Approximate values: calculated results with some random noise added.

For the β-AlGaO₃/β-(Al₀.₆₂₅Ga₀.₃₇₅)₂O₃ heterojunction on β-Al₁.₂₅Ga₀.₇₅O₃(010), the electron barrier from the first layer into the second expected from approximate dielectric-dependent hybrid + SOC is about 0.2 eV.
The approximate r2SCAN+rVV10 data give the unrelaxed work of separation for ML h-BN on a Fe(110) electrode as about 1.06 J/m².
The shift of the electron barrier for the B_Si defect at film site 11 of Si/a-Ti₀.₅₀Si₀.₅₀ interface sample 7 (coordination environment: 7 Ti, 2 Si), according to approximate r2SCAN (VASP, relaxed, force limit: 0.012), is 0.11 eV.
For reference, the approximate r2SCAN+rVV10 with HSE06 band edges electron barrier for Ga(010) on Si₃N₄(101̄0) (β-silicon nitride type) is about 2.90 eV.
We report the approximate HSE06 (VASP, unrelaxed) segregation energy from the bulk for arsenic substituted for silicon at site 7 (next to 1 Ti and 3 Si) in atomic layer 1 of wide sample 5 of an amorphous Ti₀.₅₀Si₀.₅₀ contact on silicon as -0.5 eV.
The binding energy (positive if they attract) (between neutral defects) for a defect pair of a tin-for-indium substitution and a phosphorus vacancy defect in indium monophosphide, according to approximate HSE06, is 1.16 eV.
Note that the approximate r²SCAN unrelaxed work of separation for Sb3Be on amorphous SiO2 (remark: a learned potential made the glass) is 0.5 J/m².
Within the approximate r²SCAN approximation, the free energy of segregation to grain boundaries for As in Cu at 800 K takes the value -0.4 eV.
For the interface of GaP grown on (001) silicon, we find the approximate r²SCAN valence band offset (GaP less Si) to be about -0.6 eV.
Note on the aluminum impurity in a cavity of the amorphous Ti₀.₅₀(Si,Ge)0.50 overlayer at its contact with the Si₀.₅Ge₀.₅ substrate (site 1, neighbouring 1 Ti, 2 Ge and 1 Si, sample 11): segregation energy from the bulk with approximate HSE06 + SOC is about -0.19 eV.
Note that the approximate HSE06 transition level below conduction band (+3/+2) for a defect pair of a scandium-for-aluminum substitution and a nitrogen vacancy defect in aluminium nitride is about 5.1 eV.
